Machine-learning estimates, not calculations

Crystal & Functional & Remark & Result \\
\hline
antifluorite Na$_2$O(110) on top of cubic GaN(110) & estimated r2SCAN+rVV10 & - & ideal work of separation (W$_{sep}$) 1.5 J/m² \\
cubic RhSi(100) on top of CsCl-type SmRh(110) & estimated r2SCAN+rVV10 & - & ideal work of separation (W$_{sep}$) 3 J/m² \\
Pb(001) deposited on HfSi$_2$(101) & estimated r2SCAN+rVV10 & this method has passed no lab check, and failed one on pairs that react & separation work 1.2 J/m² \\
tetragonal AgGaS$_2$(110) on top of orthorhombic SrCaSi(001) & estimated r2SCAN+rVV10 & - & ideal work of separation (W$_{sep}$) 1.7 J/m² \\